Properties predicted by machine learning for known or invented materials (not simulated directly).

Lu2BeO4 (space group Fd-3m) by ML-r2SCAN meta-GGA -> hole mass 1.82 m_e
Sc₁₁In₅B₂ (space group P6̄2c) by ML-r2SCAN meta-GGA -> estimated band gap 0.00 eV
Y₀.₆Al₀.₄O₁.₅ on top of 3C-SiC by ML-r2SCAN with hybrid band edges (remark: a learned potential made the glass; this method failed a lab check) -> electron barrier 2.86 eV
interface of AlAs₀.₈₁₂₅Sb₀.₁₈₇₅ with tin (substrate: Si(001)) by ML-HSE06+SOC (remark: this method failed a lab check) -> hole barrier from the first layer into the second -0.91 eV